Approximate values: calculated results with some random noise added.

For the PtS<sub>2</sub>/W<sub>0.75</sub>Mo<sub>0.25</sub>Se<sub>2</sub> vdW heterojunction, the approximate r2SCAN+rVV10 with HSE06 band edges conduction band offset (PtS<sub>2</sub> relative to Mo<sub>0.25</sub>W<sub>0.75</sub>Se<sub>2</sub>) is about -1.05 eV.
The approximate r2SCAN+rVV10 with HSE06 band edges value of the conduction band offset (PtS<sub>2</sub> relative to PtSe<sub>2</sub>) for the PtS<sub>2</sub>/PtSe<sub>2</sub> vdW heterojunction is -0.11 eV.
Using approximate r2SCAN+rVV10 with HSE06 band edges, we find that the conduction band offset (SnSe<sub>2</sub> relative to HfSeS) for the SnSe<sub>2</sub>/HfSeS vdW heterojunction is -0.10 eV.
Going by approximate r2SCAN+rVV10 with HSE06 band edges, the conduction band offset (SbI<sub>3</sub> relative to In<sub>2</sub>Se<sub>3</sub>-tet) for the SbI<sub>3</sub>/In2Se3-tet vdW heterojunction should be about -0.08 eV.
Density functional theory with approximate r2SCAN+rVV10 with HSE06 band edges puts the conduction band offset (PtSSe relative to HfS<sub>2</sub>) for the PtSSe/HfS<sub>2</sub> vdW heterojunction at about 0.90 eV.
The approximate r2SCAN+rVV10 with HSE06 band edges prediction for the conduction band offset (SnSe<sub>2</sub> relative to HfNCl) of SnSe2 on HfNCl is -0.47 eV.
The value we adopt for the approximate r2SCAN+rVV10 with HSE06 band edges conduction band offset (MgCl<sub>2</sub> relative to HfS<sub>2</sub>) of the MgCl<sub>2</sub>/HfS<sub>2</sub> vdW heterojunction is 3.05 eV.
Density functional theory with approximate r2SCAN+rVV10 with HSE06 band edges puts the conduction band offset (PbFI relative to MoSSe) for the PbFI/MoSSe vdW heterojunction at about -0.36 eV.
The conduction band offset (LaOCl relative to WSSe) obtained with approximate r2SCAN+rVV10 with HSE06 band edges for LaOCl on WSSe is 1.10 eV.
This section concerns the MoSeS/ZrSeS vdW heterojunction, whose conduction band offset (MoSeS relative to ZrSeS) in approximate r2SCAN+rVV10 with HSE06 band edges is about 0.7 eV.
The approximate r2SCAN+rVV10 with HSE06 band edges value of the conduction band offset (Cu<sub>2</sub>WS<sub>4</sub> relative to antimonene) for the Cu<sub>2</sub>WS<sub>4</sub>/antimonene vdW heterojunction is -0.1 eV.
Evaluating the conduction band offset (WTeSe relative to WSe<sub>2</sub>) for the WTeSe/WSe<sub>2</sub> vdW heterojunction with approximate r2SCAN+rVV10 with HSE06 band edges gives -0.3 eV.
The conduction band offset (Mo<sub>0.5</sub>W<sub>0.5</sub>Te<sub>2</sub> relative to WSTe) for the W<sub>0.5</sub>Mo<sub>0.5</sub>Te<sub>2</sub>/WSTe vdW heterojunction, according to approximate r2SCAN+rVV10 with HSE06 band edges, is about -0.42 eV.
[approximate r2SCAN+rVV10 with HSE06 band edges] The conduction band offset (SnSe<sub>2</sub> relative to GeH) for the SnSe<sub>2</sub>/GeH vdW heterojunction (remark: unreliable, as it has next to no gap) is -1.43 eV.
As for the MoSeS/W<sub>0.25</sub>Mo<sub>0.75</sub>S<sub>2</sub> vdW heterojunction, the conduction band offset (MoSeS relative to Mo<sub>0.75</sub>W<sub>0.25</sub>S<sub>2</sub>) with approximate r2SCAN+rVV10 with HSE06 band edges comes out at about -0.13 eV.
Based on approximate r2SCAN+rVV10 with HSE06 band edges, the conduction band offset (LaOBr relative to MoSTe) for LaOBr on MoSTe is estimated at 1.11 eV.
